Estimates for ideal, clean interfaces

Within ML-r²SCAN+rVV10, IrO2(100) [P42/mnm] deposited on CuAu(101) [P4/mmm] is found to have a work of separation of 1.83 J m-2.

W(100) [Pm-3n] deposited on Mo3Al2C(100) [P4132] was studied in ML-r²SCAN+rVV10, where its work of separation equals 5.61 J m-2.

Within ML-r²SCAN+rVV10, P42/mnm Ti2N(110) on R-3m Pt2Te3(0001) is found to have a work of separation of 2.49 J m-2.

Within ML-r²SCAN+rVV10, RhTe(10-10) [P63/mmc] deposited on Sc5Si3(10-10) [P63/mcm] is found to have a work of separation of 2.49 J m-2.

P63/mmc AlTi4N3(0001) on F-43m BeSe(100) was studied in ML-r²SCAN+rVV10 (remark: this method failed a lab check: work of separation), where its work of separation equals 2.15 J m-2.

Within ML-r²SCAN+rVV10, Co2MnAl(100) [Fm-3m] deposited on HfB2(11-20) [P6/mmm] is found to have a work of separation of 4.58 J m-2.

Within ML-r²SCAN+rVV10, CdSe(110) [F-43m] deposited on YF3(010) [Pnma] is found to have a work of separation of 0.42 J m-2.

TiRu(111) [Pm-3m] deposited on LaRh2(100) [Fd-3m] was studied in ML-r²SCAN+rVV10, where its work of separation equals 3.84 J m-2.

Within ML-r²SCAN+rVV10, BeS(110) [F-43m] deposited on ZnPtF6(01-12) [R-3] is found to have a work of separation of 0.74 J m-2.

Pm-3m PrCd(100) on P63/mmc Ti2AlN(0001) was studied in ML-r²SCAN+rVV10, where its work of separation equals 2.68 J m-2.

Within ML-r²SCAN+rVV10, CuSe2(010) [Pnnm] deposited on OsP2(010) [Pnnm] (remark: this method failed a lab check: work of separation) is found to have a work of separation of 1.65 J m-2.

SrCuAs(10-10) [P63/mmc] deposited on CdS(110) [F-43m] was studied in ML-r²SCAN+rVV10, where its work of separation equals 0.88 J m-2.

Within ML-r²SCAN+rVV10, RuAl(110) [Pm-3m] deposited on MgTe(10-10) [P63mc] (remark: this method failed a lab check: work of separation) is found to have a work of separation of 1.25 J m-2.

TiSi2(021) [Cmcm] deposited on PtGe(001) [Pnma] was studied in ML-r²SCAN+rVV10, where its work of separation equals 2.23 J m-2.

Within ML-r²SCAN+rVV10, CuSe2(001) [Pnnm] deposited on NbRh3(100) [Pm-3m] is found to have a work of separation of 3.6 J m-2.

Within ML-r²SCAN+rVV10, MoP2(010) [Cmc21] deposited on SrAg5(10-10) [P6/mmm] is found to have a work of separation of 1.69 J m-2.